Machine-learning estimates, not calculations

| Formula | Theory | Remark | Work of separation [J/m²] |
|---|---|---|---|
| NiSi₂ (111) [Fm-3m] on a ZrN (100) [Fm-3m] substrate | surrogate r2SCAN+rVV10 | - | 2.18 |
| CaMg₂Bi₂ (0001) [P-3m1] on a GeSb₂Te₄ (0001) [R-3m] substrate | surrogate r2SCAN+rVV10 | - | 0.4 |
| Ag₂F (01-11) [P-3m1] on a Ti₂AlC (0001) [P6₃/mmc] substrate | surrogate r2SCAN+rVV10 | - | 4.15 |
| Ta (110) [Im-3m] on a Sr₃V₂O₈ (01-12) [R-3m] substrate | surrogate r2SCAN+rVV10 | this method failed a lab check: work of separation | 1.36 |